1. melt-quenched amorphous Si-Ti-O-N (cation ratio Si:Ti = 61:39, N/(N+O) = 0.4): ML-DFT (r2SCAN) (remark: a learned potential made the glass) estimated gap with tail states 1.92 eV
2. ScVO₄ in Cmcm, Mg_Sc defect: ML-DD-RSH-CAM (remark: further charges may be stable) acceptor level (0/-1) above E_v 1.83 eV
3. Cd in the Cu matrix (T = 650 K): ML-DFT (r2SCAN) ΔG_seg at grain boundaries -0.50 eV
4. crystalline Mn gate on amorphous Al₂O₃: ML-DFT (r2SCAN) (remark: a learned potential made the glass) work of separation with slabs frozen at the interface geometry 2.38 J m⁻²
5. amorphous SiO₂/HfO₂ gate stack with 75% Pm–25% Lu oxide dipole layer: ML-DFT (r2SCAN) (remark: a learned potential made the glass; this method failed a lab check; the HfO2 is largely crystalline) Vth change -0.476 V
6. PbZn₁₆Ge₈Si₇N₃₂ in P1, (101) surface, from the bulk band edges: ML-DFT (r2SCAN) IP 5.99 eV
7. Ba₂Na₃InRh₂O₁₀ in Pmc2₁: ML-hybrid DFT (HSE06) estimated band gap 1.15 eV
8. amorphous Al48B23Si19Zr10 oxynitride with 82% N: ML-DFT (r2SCAN) (remark: a learned potential made the glass) DC dielectric constant 10.7
9. VH₂/InAlP₂(001) interface: ML-DFT (r2SCAN) interface energy E_int 0.88 J m⁻²
10. Y₃SbO₇ in Cmcm, Y vacancy hopping, ion charge: 3, path: the easiest: ML-r2SCAN on a learned potential's paths diffusion energy barrier 2.56 eV
11. NaCa2Ag2As2AuS7 in Cc, (001) surface: ML-DFT (r2SCAN) surface energy γ 0.36 J m⁻²
12. TiPd4Rh3 in P21/m: ML-DFT (r2SCAN) formation energy from the elements -0.29 eV atom⁻¹
13. Sr₂CaGa₂Se₃S₃ in Fddd: ML-r2SCAN+rVV10 (remark: without LO-TO splitting) top zone-centre optical mode 368 1/cm
14. Rh(001)/orthorhombic perovskite-structured LaGaO₃(120) stack: ML-r2SCAN+rVV10 with HSE06 band edges electron injection barrier 2.74 eV
15. melt-quenched amorphous Ge–Sb–Te (46 at.% Ge, 15 at.% Sb and 39 at.% Te): ML-r2SCAN+rVV10 (remark: a learned potential made the glass) modulus of elasticity in tension 33.4 GPa
16. amorphous Zn45Pt30Ga25 oxide: ML-r2SCAN+rVV10 (remark: a learned potential made the glass) modulus of elasticity in tension 88 GPa
17. CuHf₃N₂ in P6₃/mmc: ML-DFT (r2SCAN) formation energy from the elements -1.27 eV atom⁻¹
18. amorphous Ta17Se50Te33: ML-r2SCAN+rVV10 (remark: a learned potential made the glass) modulus of elasticity in tension 22.3 GPa
19. DyFe₄Te₄ in Pm-3m, (110) surface: ML-DFT (r2SCAN) surface energy γ 0.29 J m⁻²
20. YB₂(10-11)/Ca(100) junction: ML-r2SCAN+rVV10 (remark: this method failed a lab check) ideal work of separation 1.40 J m⁻²
21. Y₂ZnCrO₆ in P-1: ML-r2SCAN+U hole mass 5.4 m0
22. Ta₂Se/Ge(001) interface: ML-r2SCAN with HSE06 band edges (remark: this method failed a lab check) electron injection barrier 0.54 eV
23. Ag(111)/fluorite-structured PbF₂(110) stack: ML-r2SCAN+rVV10 (remark: this method failed a lab check) ideal work of separation 0.45 J m⁻²
24. CaSi₂Se₅ in Pbam, (100) surface: ML-DFT (r2SCAN) surface energy γ 0.19 J m⁻²
25. GeS(100)/Mg₂Si(110) heterojunction: ML-r2SCAN+rVV10 with HSE06 band edges valence band offset (GeS relative to Mg₂Si) -0.73 eV
26. V(100)/1L-arsenene junction: ML-r2SCAN+rVV10 with HSE06 band edges (remark: this method failed a lab check) electron injection barrier 1.35 eV
27. Sr4Nb2W2S9O3 in C2/c: ML-r2SCAN+U and HSE06 optical permittivity ε_opt 6.87
28. PuGeO₃Au in C2/m: ML-DFT (r2SCAN) hole mass 4.3 m0
29. Be₂₇PoS₂₆ in R3m, Be vacancy hopping, ion charge: 1, path: the easiest: ML-HSE06 on a learned potential's paths diffusion energy barrier 1.59 eV
30. Y₂C/Ga₂AsSb(001) interface: ML-DFT (r2SCAN) interface energy E_int -1.65 J m⁻²
31. Hf₃Al₉Ni₄IrRh₁₉ in Cmm2: ML-DFT (r2SCAN) unscreened plasma frequency 2.52 eV
32. ScPt₃O₆ in C2/m: ML-hybrid DFT (HSE06) estimated band gap 0.78 eV